Calculated results with some random noise added

We ran approximate HSE06 on the P_C-Si_C pair in cubic diamond (C) and found that its binding energy (positive if they attract) (P_C(+1) + Si_C(0) → P_C–Si_C(+1)) is -1.78 eV. When Sc on Hf's site next to interstitial F in monoclinic HfO2 is calculated with approximate HSE06 (remark: Sc_Hf–F_i(0) can rearrange into a lower defect; the host may rearrange around Sc_Hf–F_i(0); Sc_Hf–F_i can rearrange into a lower defect; the host may rearrange around F_i(0); F_i can rearrange into a lower defect), the E_B (neutral) is 1.1 eV. We ran approximate HSE06 on the F-on-O substitution paired with substitutional Ge on the Y site at nearest-neighbour distance in cubic Y2O3 (remark: some electrons of F_O–Ge_Y(-4) may be the host's own; the host may rearrange around F_O–Ge_Y(-4); some electrons of Ge_Y(-3) may be the host's own) and found that its binding energy (attraction positive) for F_O(-1) + Ge_Y(-3) → F_O–Ge_Y(-4) is 0.62 eV. When a complex of N at an O site and a H_i interstitial in monoclinic ZrO2 (P21/c) is calculated with approximate HSE06 (remark: N_O–H_i(+6) may not be converged), the binding energy (positive if they attract) (N_O(+5) + H_i(+1) → N_O–H_i(+6)) is -0.5 eV. We ran approximate HSE06 on titanium at a silicon site beside an oxygen atom occupying a carbon site in 4H-SiC and found that its equilibrium binding energy at the valence band's top is 0.84 eV. We ran approximate HSE06 on Si at an interstitial site paired with the In-on-Si substitution at nearest-neighbour distance in silicon and found that its binding energy (attraction positive) for In_Si(-1) + Si_i(+2) → In_Si–Si_i(+1) is 1.8 eV. When the Ga vacancy adjacent to Zn at a site normally held by Ga in InGaZnO4 (P2/m) (an ordered alloy) is calculated with approximate HSE06 (remark: the host may rearrange around Zn_Ga–v_Ga(+2); Zn_Ga–v_Ga(+2) has rearranged away from the named sites; the host may rearrange around v_Ga(0); v_Ga can rearrange into a lower defect), the pair binding energy for a Fermi level at the valence band's top is 1.53 eV. When the H_i defect and the V_O defect side by side in hexagonal La2O3 is calculated with approximate HSE06, the binding energy (Fermi level at the host's own trapped hole's level) is -0.37 eV. When a nearest-neighbor pair of a vacant O site and Hf in place of one Ga atom in β-Ga2O3 is calculated with approximate HSE06, the binding energy for E_F pinned at the conduction band's bottom is -0.73 eV. When an extra H atom between lattice sites with one F atom in place of a host O atom as its nearest neighbour in B4 ZnO is calculated with approximate HSE06, the binding energy with pair and constituents neutral is 0.12 eV. We ran approximate HSE06 on substitutional hafnium on the silicon sublattice paired with magnesium at a silicon site in α-quartz SiO2 (remark: the host may rearrange around Hf_Si–Mg_Si(0); the host may rearrange around Mg_Si(0)) and found that its binding energy (positive if they attract) (Hf_Si(0) + Mg_Si(0) → Hf_Si–Mg_Si(0)) is 1.85 eV. We ran approximate HSE06 on one O atom in an interstitial position adjacent to one B atom in place of a host Si atom in zinc-blende SiGe (an ordered alloy) (remark: B_Si(-1) can rearrange into a lower defect) and found that its binding energy (positive if they attract) (between neutral defects) is -0.05 eV.